Machine-learning estimates, not calculations

Q: What does ML-estimated r²SCAN+rVV10 give for orthorhombic ScAlO3(110) on a monoclinic La2Si2O7(100) substrate?
A: The work of separation is 1.65 J/m².

Q: What does ML-estimated r²SCAN+rVV10 give for I4/mmm Gd2BiO2(001) on Pnma Sb2S3(100) (remark: this method failed a lab check: work of separation)?
A: The work of separation is 2.47 J/m².

Task: estimate the ML-estimated r²SCAN+rVV10 result for cubic BaSnO3(100) on a cubic RbCaF3(100) substrate.
Answer: work of separation 1.05 J/m²

Q: What does ML-estimated r²SCAN+rVV10 give for MAX-phase Zr2InN(0001) on a cubic PtAl(111) substrate?
A: The work of separation is 4.98 J/m².

Task: estimate the ML-estimated r²SCAN+rVV10 result for P6/mmm HfB2(10-11) on Cmce Ba5Sb4(100) (remark: this method failed a lab check: work of separation).
Answer: work of separation 1.88 J/m²

Q: What does ML-estimated r²SCAN+rVV10 give for orthorhombic V3B4(001) on a hexagonal TiSe(10-10) substrate?
A: The work of separation is 2.8 J/m².

Task: estimate the ML-estimated r²SCAN+rVV10 result for P-3m1 SrZn2As2(10-11) on Fm-3m MgS(100).
Answer: work of separation 0.39 J/m²

Q: What does ML-estimated r²SCAN+rVV10 give for F-43m AlP(110) on P-4m2 InGaP2(112) [zincblende (110)]?
A: The work of separation is 2.07 J/m².

Task: estimate the ML-estimated r²SCAN+rVV10 result for orthorhombic CsS(010) on a monoclinic ZnV2O6(10-1) substrate.
Answer: work of separation 0.53 J/m²

Task: estimate the ML-estimated r²SCAN+rVV10 result for Ce(001)/B-terminated ReB2(0001) (remark: this method has passed no lab check, and failed one on pairs that react).
Answer: work of separation 3.79 J/m²

Q: What does ML-estimated r²SCAN+rVV10 give for fcc Al(110) on a tetragonal LaOF(101) substrate (remark: this method failed a lab check: work of separation)?
A: The work of separation is 1.04 J/m².

Task: estimate the ML-estimated r²SCAN+rVV10 result for Pm-3m ScAl3(110) on P4/nmm LaCuOSe(102) (remark: this method failed a lab check: work of separation).
Answer: work of separation 1.55 J/m²

Q: What does ML-estimated r²SCAN+rVV10 give for hexagonal Ta2AlC(0001) on a half-Heusler ThNiSn(110) substrate (remark: this method failed a lab check: work of separation)?
A: The work of separation is 3.4 J/m².

Task: estimate the ML-estimated r²SCAN+rVV10 result for P42/n Zr3Ge(100) on I4/mcm W2B(001).
Answer: work of separation 4.47 J/m²

Q: What does ML-estimated r²SCAN+rVV10 give for cubic Fe4N(100) on an ε-GaSe(0001) substrate (remark: this method failed a lab check: work of separation)?
A: The work of separation is 1.34 J/m².

Q: What does ML-estimated r²SCAN+rVV10 give for P63/mmc Zr(10-11) on P41212 Ti5Si4(100)?
A: The work of separation is 4.16 J/m².